## FeN (iron mononitride) (space group P6$_3$/mmc, hexagonal), (0001)-oriented surface
ML-r2SCAN results
work function: 5.38 eV

## Ta$_{12}$MoRu$_2$W (0 1 0) (space group Pmc2$_1$, orthorhombic)
ML-r2SCAN results
work function: 4.62 eV

## ZnGaN (1 1 1) (space group Cmcm, orthorhombic)
ML-r2SCAN results
work function: 4.29 eV

## MgNi3B2 (space group Cccm), (110) surface
ML-r2SCAN results
work function: 4.19 eV